Rough figures, taken from calculations and perturbed at random.

Next is a Σ = 5 (100) twist boundary in tungsten with nitrogen occupying interstice 2, where approximate r²SCAN (Ansatz, on a learned potential's structure, coarse mesh, spin orbit: True) puts the E_seg per defect at about -2.8 eV.
The ΔEm for 3D migration that approximate r2SCAN assigns to bromine diffusing interstitially in rutile TiO2 (q = -1) (remark: In r2SCAN another form that isn't compact lies up to 0.2 eV below the one that the barrier counts from; The lowest form's or the saddle's largest moves, in the smaller cell and then in HSE06, add up to over 0.8 Å, so HSE06's value is less sure) is about 1.26 eV.
Approximate r2SCAN predicts the impurity energy difference (In0.5Ga0.5P bulk minus GaAs bulk) for Te incorporated on As or P sites at the In0.5Ga0.5P/GaAs(001) heterojunction interface (sheet concentration of 1.56×10¹⁴ atoms/cm²) to be about -0.12 eV.
Checked the approximate r2SCAN E_bind ((Lu_Hf–F_i) (q = -2) formed from Lu_Hf (q = -1) + F_i (q = -1), energy cost of separating the pair) for a defect pair of lutetium on the hafnium site and the fluorine interstitial in m-HfO2 (remark: Lu_Hf–F_i can rearrange into a lower defect; F_i can rearrange into a lower defect) and got -0.1 eV.
With exchange and correlation described by approximate HSE06 + SOC, the conduction band offset of In0.0625Al0.9375P with respect to Al0.125Ga0.875P for Ga0.875Al0.125P/Al0.9375In0.0625P, strained to Al0.125Ga0.875P (110) is about -0.6 eV.
Our approximate r²SCAN+rVV10 estimate of the ideal work of separation for the cubic Si(111)/ε-GaSe(0001) interface is 1.1 J/m2.
The predicted impurity energy difference (In0.5Ga0.5As bulk minus InP bulk) for Mn incorporated on Ga or In sites at the In0.5Ga0.5As/InP(001) heterojunction interface (sheet concentration of 1.43×10¹⁴ atoms/cm²), using approximate HSE06, is -0.17 eV.
Note on a defect pair of tin on the hafnium site and a hafnium monovacancy in baddeleyite-type HfO2 (remark: the host may rearrange around Sn_Hf–v_Hf(-1); Sn_Hf–v_Hf can rearrange into a lower defect; the host may rearrange around v_Hf(-1)): E_bind ((Sn_Hf–V_Hf) (q = -1) formed from Sn_Hf (q = 0) + V_Hf (q = -1), energy cost of separating the pair) with approximate r2SCAN is 0.29 eV.
[approximate r2SCAN] The acceptor ionization energy (0/-1) for a silicon monovacancy in zincblende Si0.5Ge0.5 (alloy with ordered site occupancy) is 0.5 eV.
The ideal work of separation that approximate r²SCAN+rVV10 assigns to the orthorhombic PtGe2(010)/rhombohedral CuFeO2(01-12) interface (remark: this method failed a lab check: work of separation) is about 1.3 J/m2.
With approximate HSE06, the acceptor ionization energy (0/-1) for a defect pair of boron on the silicon site and zirconium on the silicon site in low quartz (SiO2) is about 2.23 eV.
Property: (+1/0) donor level above the valence band; system: a defect pair of a boron-on-nitrogen antisite defect and silicon on the boron site in h-BN (#194); approximate r2SCAN value: 1.77 eV.
In the case of a defect pair of germanium on the zirconium site and an oxygen self-interstitial in baddeleyite (ZrO2), the E_bind (neutral pair from neutral constituents, energy cost of separating the pair) from approximate HSE06 is about 0.47 eV.
For carbon diffusing interstitially in zircon-type HfSiO4 (q = -2), we find the approximate r2SCAN migration barrier Em in the [1 0 0] direction to be 1.16 eV.
Note on Sr on Hf's site next to Zr on Hf's site in monoclinic HfO2 (P21/c): E_bind ((Sr_Hf–Zr_Hf) (q = -1) formed from Sr_Hf (q = -1) + Zr_Hf (q = 0), energy cost of separating the pair) with approximate PBE0 is -0.13 eV.
